Estimated by a model fitted to DFT

According to surrogate HSE06, a defect pair of Ti at the Ge position and Ga at the Ge position (Ti_{Ge}–Ga_{Ge}) in rutile GeO2 has a pair binding energy for (Ga_{Ge}–Ti_{Ge})^{0} formed from Ga_{Ge}^{0} + Ti_{Ge}^{0} (> 0 is attractive) of 0.07 eV.
At the ML-HSE06 level, As on O's site next to a vacancy of O in alpha-Al2O3 (R-3c) shows a pair binding energy for neutral pair from neutral constituents (> 0 is attractive) of 2.11 eV.
According to ML-predicted HSE06, a defect pair of the Co interstitial and Ta at the B position (Co_{i}–Ta_{B}) in cubic BAs has a pair binding energy for Fermi level at the valence band maximum (> 0 is attractive) of -0.8 eV.
According to ML-predicted HSE06, Ga on O's site next to Si on Hf's site in HfZrO4 (Pc) (an ordered alloy) has a pair binding energy for Fermi level in the middle of the gap (> 0 is attractive) of 2.66 eV.
According to surrogate HSE06, a defect pair of the Ni interstitial and an O-on-Hf antisite defect (Ni_{i}–O_{Hf}) in monoclinic HfO2 (No. 14) (remark: shallow levels aren't counted) has a (+/0) CTL above the VBM of 2.5 eV.
According to ML-HSE06, Hf on Ga's site next to interstitial Ni in wurtzite GaN (P63mc) (remark: shallow levels aren't counted) has a (2+/+) CTL below the CBM of 1.94 eV.
At the estimated HSE06 level, a defect pair of the vanadium interstitial and Sr at the Y position in cubic Y2O3 (No. 206) shows a pair binding energy for (Sr_{Y}–vanadium_{i})^{0} formed from Sr_{Y}^{-} + vanadium_{i}^{+} (> 0 is attractive) of 0.49 eV.
According to estimated HSE06, As on C's site next to S on C's site in 4H-SiC (P63mc) has a pair binding energy for Fermi level in the middle of the gap (> 0 is attractive) of -0.89 eV.
At the ML-estimated HSE06 level, N on O's site next to interstitial F in wurtzite ZnO (P63mc) (remark: shallow levels aren't counted) shows a (0/-) CTL above the VBM of 1.38 eV.
According to surrogate r²SCAN, V_{B}-mediated Cd_{B} diffusion in zinc-blende BN (No. 216) (q = -4) has a migration barrier of 3.24 eV.
According to surrogate HSE06, Ga on As's site next to Te on As's site in zinc-blende AlAs (F-43m) (remark: shallow levels aren't counted) has a (0/-) CTL above the VBM of 1.14 eV.
According to surrogate r²SCAN, interstitial Mn diffusion in Ge (q = +1) has a migration barrier of 0.38 eV.
At the ML-predicted HSE06 level, a defect pair of the Cu interstitial and an O monovacancy (Cu_{i}–V_{O}) in monoclinic ZrO2 shows a pair binding energy for (V_{O}–Cu_{i})^{3+} formed from V_{O}^{2+} + Cu_{i}^{+} (> 0 is attractive) of 0.26 eV.
According to ML-estimated HSE06, a defect pair of W at the Mo position and Ni at the Mo position (W_{Mo}–Ni_{Mo}) in 2H-MoS2 (No. 194) has a pair binding energy for (Ni_{Mo}–W_{Mo})^{0} formed from Ni_{Mo}^{0} + W_{Mo}^{0} (> 0 is attractive) of -0.15 eV.
At the ML-r²SCAN level, interstitial Ta diffusion in AlN (q = +5) shows a migration barrier of 2.19 eV.
According to ML-predicted r²SCAN, interstitial Zn diffusion in orthorhombic Si2N2O (No. 36) (q = +1) has a migration barrier of 0.44 eV.
According to ML-predicted HSE06, interstitial I diffusion in bixbyite In2O3 (No. 206) (q = +1) has a migration barrier of 1.28 eV.
According to ML-estimated HSE06, a defect pair of Ga at the Sn position and B at the Sn position (Ga_{Sn}–B_{Sn}) in alpha-SnO (No. 129) has a pair binding energy for Fermi level at the conduction band minimum (> 0 is attractive) of -0.04 eV.
At the ML-HSE06 level, As on Zn's site next to Mn on In's site in InGaZnO4 (P2/m) (an ordered alloy) (remark: shallow levels aren't counted) shows a (3+/2+) CTL above the VBM of 1.7 eV.
At the surrogate HSE06 level, a defect pair of the H interstitial and Ge at the Si position (H_{i}–Ge_{Si}) in hafnon (HfSiO4) shows a pair binding energy for (Ge_{Si}–H_{i})^{+} formed from Ge_{Si}^{0} + H_{i}^{+} (> 0 is attractive) of 0.18 eV.
According to ML-estimated HSE06, a defect pair of substitutional Se and substitutional Sb (Se_{Si}–Sb_{Si}) in Si has a pair binding energy for neutral pair from neutral constituents (> 0 is attractive) of 0.78 eV.
At the ML-HSE06 level, B on Si's site next to Hf on Si's site in alpha-quartz SiO2 (P3221) (remark: shallow levels aren't counted) shows a (0/-) CTL above the VBM of 2.1 eV.
According to estimated r²SCAN, interstitial Mo diffusion in wurtzite BeO (No. 186) (q = +2) has a migration barrier of 2.15 eV.
At the ML-predicted HSE06 level, a defect pair of Si at the Sn position and Br at the O position (Si_{Sn}–Br_{O}) in rutile SnO2 shows a pair binding energy for (Br_{O}–Si_{Sn})^{3+} formed from Br_{O}^{2+} + Si_{Sn}^{+} (> 0 is attractive) of 0.75 eV.